| Formula | Functional | Remark | Electron Schottky barrier [eV] |
|---|---|---|---|
| ML GaSe/NbS2 | ML-r2SCAN+rVV10 with HSE06 band edges | this method failed a lab check | 2.46 |
| ML SnO/TiSe2 | ML-r2SCAN+rVV10 with HSE06 band edges | this method failed a lab check | 3.02 |
| monolayer WSe2 on MoSi2(110) | ML-r2SCAN+rVV10 with HSE06 band edges | this method failed a lab check | 0.58 |
| ML SnSe2/Os(0001) | ML-r2SCAN+rVV10 with HSE06 band edges | this method failed a lab check | 0.32 |
| ML HfS2/In(001) | ML-r2SCAN+rVV10 with HSE06 band edges | this method failed a lab check | 0.27 |
| ML GaSe/Y(10-10) | ML-r2SCAN+rVV10 with HSE06 band edges | this method failed a lab check | 1.73 |
| ML phosphorene/1T-TaS2 | ML-r2SCAN+rVV10 with HSE06 band edges | this method failed a lab check | 1.18 |
| ML ZrSe2/PtTe | ML-r2SCAN+rVV10 with HSE06 band edges | this method failed a lab check | 0.24 |
| ML SnS2/Co(0001) | ML-r2SCAN+rVV10 with HSE06 band edges | this method failed a lab check | 0.40 |
| ML BiOCl/Cr(110) | ML-r2SCAN+rVV10 with HSE06 band edges | this method failed a lab check | -0.29 |
| monolayer PtS2 on Al(111) | ML-r2SCAN+rVV10 with HSE06 band edges | this method failed a lab check | 0.97 |
| monolayer BiOCl on Pd(110) | ML-r2SCAN+rVV10 with HSE06 band edges | this method failed a lab check | 0.01 |
| ML PtS2/Os(10-10) | ML-r2SCAN+rVV10 with HSE06 band edges | this method failed a lab check | 1.52 |
| ML WSSe (S side down)/TiTe2 | ML-r2SCAN+rVV10 with HSE06 band edges | this method failed a lab check | 0.96 |
| ML InSe/RhTe2 | ML-r2SCAN+rVV10 with HSE06 band edges | this method failed a lab check | 0.86 |
| ML MoSi2N4/Rh(110) | ML-r2SCAN+rVV10 with HSE06 band edges | this method failed a lab check | 0.21 |
| monolayer TiS3 on HfSiS | ML-r2SCAN+rVV10 with HSE06 band edges | this method failed a lab check | 0.30 |
| monolayer PtSe2 on Ru(11-20) | ML-r2SCAN+rVV10 with HSE06 band edges | this method failed a lab check | 1.53 |
| ML ZrS3/HfSiS | ML-r2SCAN+rVV10 with HSE06 band edges | this method failed a lab check | 0.19 |
| ML WSe2/Fe(100) | ML-r2SCAN+rVV10 with HSE06 band edges | this method failed a lab check | 0.50 |
| ML WSi2N4/Ni(111) | ML-r2SCAN+rVV10 with HSE06 band edges | this method failed a lab check | 0.78 |
| ML Sb2Te3/RhTe2 | ML-r2SCAN+rVV10 with HSE06 band edges | this method failed a lab check | 0.24 |
| ML HfSe2/Al(100) | ML-r2SCAN+rVV10 with HSE06 band edges | this method failed a lab check | 0.26 |
| ML BiOCl/Cd(0001) | ML-r2SCAN+rVV10 with HSE06 band edges | this method failed a lab check | -0.36 |
| ML α-In2Se3 (tetrahedral In down)/TiN(100) | ML-r2SCAN+rVV10 with HSE06 band edges | this method failed a lab check | -0.11 |
| monolayer GeS on Os(10-10) | ML-r2SCAN+rVV10 with HSE06 band edges | this method failed a lab check | 0.79 |
| ML GeS/ZrC(100) | ML-r2SCAN+rVV10 with HSE06 band edges | this method failed a lab check | 1.21 |
| monolayer ZrSe2 on Ir(100) | ML-r2SCAN+rVV10 with HSE06 band edges | this method failed a lab check | 0.50 |
| ML GaSe/Fe(110) | ML-r2SCAN+rVV10 with HSE06 band edges | this method failed a lab check | 0.85 |
| monolayer GeS on In(001) | ML-r2SCAN+rVV10 with HSE06 band edges | this method failed a lab check | 0.85 |
| ML SnO/ZrSiSe | ML-r2SCAN+rVV10 with HSE06 band edges | this method failed a lab check | 2.33 |
| ML TiS3/Rh(111) | ML-r2SCAN+rVV10 with HSE06 band edges | this method failed a lab check | 0.21 |